Surrogate-model predictions

Q: What does estimated HSE06 give for a pair made of a fluorine-on-oxygen substitution and an indium-on-silicon substitution (F_{O}–In_{Si}) in sinoite (disilicon dinitride oxide)?
A: The binding energy (positive if they attract) (between neutral defects) is 5.37 eV.

Task: estimate the ML-predicted HSE06 result for Nb on Zn's site next to interstitial Zn in zinc-blende ZnS [F-43m] (remark: shallow levels aren't counted).
Answer: transition level above valence band (+2/+1) 1.67 eV

Q: What does ML-HSE06 give for a pair made of a titanium-on-zirconium substitution and nitrogen at an interstitial site (Ti_{Zr}–N_{i}) in monoclinic zirconium dioxide?
A: The binding energy (positive if they attract) (between neutral defects) is 0.35 eV.

Task: estimate the ML-predicted HSE06 result for a pair made of a hafnium-site vacancy and vanadium at an interstitial site in baddeleyite-type hafnia.
Answer: binding energy (positive if they attract) (v_Hf(0) + vanadium_i(+3) → v_Hf–vanadium_i(+3)) 2.13 eV

Task: estimate the ML-estimated r2SCAN result for La_{i} diffusion in cadmium telluride (charge state +3).
Answer: migration barrier 1.14 eV

Task: estimate the estimated HSE06 result for a pair made of a fluorine-on-oxygen substitution and nickel at an interstitial site (F_{O}–Ni_{i}) in theta-aluminum oxide [No. 12].
Answer: binding energy (positive if they attract) (F_O(+1) + Ni_i(+2) → F_O–Ni_i(+3)) -1.18 eV

Task: estimate the surrogate HSE06 result for a pair made of a phosphorus-on-selenium substitution and chromium at an interstitial site (P_{Se}–Cr_{i}) in 2H-tungsten diselenide.
Answer: binding energy (positive if they attract) (P_Se(-1) + Cr_i(+2) → P_Se–Cr_i(+1)) 1.18 eV

Q: What does surrogate HSE06 give for Be on B's site next to Ga on B's site in h-BN [P63/mmc]?
A: The binding energy (positive if they attract) (Fermi level at mid-gap) is -0.05 eV.

Q: What does ML-HSE06 give for a pair made of a sulfur-on-oxygen substitution and a tin-on-lanthanum substitution (S_{O}–Sn_{La}) in rhombohedral LAO [No. 167] (remark: shallow levels aren't counted)?
A: The transition level above valence band (+7/+5) is 0.29 eV.

Q: What does estimated HSE06 give for Nb on Ga's site next to interstitial O in CuAu-I ordered InGaAs2 [P-4m2] (an ordered alloy)?
A: The binding energy (positive if they attract) (Nb_Ga(+2) + O_i(0) → Nb_Ga–O_i(+2)) is 0.29 eV.

Task: estimate the ML-r2SCAN result for Nb_{i} diffusion in rutile tin dioxide (charge state +5).
Answer: migration barrier 1.1 eV

Task: estimate the estimated HSE06 result for a pair made of substitutional calcium and substitutional antimony (Ca_{Ge}–Sb_{Ge}) in germanium.
Answer: binding energy (positive if they attract) (Ca_Ge(-2) + Sb_Ge(+1) → Ca_Ge–Sb_Ge(-1)) 0.81 eV